Estimates, from a fitted model

Columns: ML-estimated Young's modulus [GPa]; ML-estimated enthalpy of formation [eV per atom]; ML-estimated melting point [K]; ML-estimated highest zone-center phonon frequency [cm-1]
Sr₃Br₂O₂ = 64, -2.9, 1558, 385
Sr3Bi2 = 43.6, -1.0, 1620, 134
Ge₂.₆Fe₁.₄N₀.₈₆ = 198, -0.13, 1155, 515
Sb₁.₉₄Bi₀.₀₆O₃ (Pccn, no. 56) = 54, -1.5, 937, 709
Ti0.89Nb0.11C = 471, -1.0, 3143, 689
SmHS₂O₈ = 65, -2.1, 901, 1946
titanium niobium carbide Ti₀.₉Nb₀.₁C = 469, -1.0, 3146, 683
NbB₀.₂₆₁C₀.₆₀₉ = 444, -0.74, 2995, 745
Ti₄ZrC₁.₂B₂.₈N = 399, -1.1, 2819, 830
AgB₂Ir₂ = 208, -0.18, 1613, 725